Ba3CuRhO6 [R-3c] / ML-PBEsol+U (remark: without LO-TO splitting) / top zone-centre optical mode 571 cm⁻¹
YCAuSi2 [I-4m2] / ML-r²SCAN / Drude plasma frequency 3.76 eV
C10H11N3O [Cc], Fe on N's site / ML-HSE (remark: further charges may be stable) / transition level ε(+/0) measured from the VBM 0.95 eV
amorphous Ti55Zr19Hf17Nb9 oxide / ML-r²SCAN (remark: a learned potential made the glass) / DC dielectric constant 26.1
YGa on diamond(110) / ML-r2SCAN with HSE06 band edges (remark: this method failed a lab check) / n-type barrier height 4.18 eV
CaF9Hg2Tl3 [P-3m1, No. 164] / ML-r²SCAN / effective mass of holes 3.3 m₀
Ag (001) on B-terminated aluminium diboride-type MgB2 (10−14) / ML-r2SCAN+rVV10 (remark: this method failed a lab check) / W_sep 1.78 J m-2
CoO6Pr2Pt [P2_1/c, No. 14] / ML-r2SCAN+U / effective mass of holes 2.40 m₀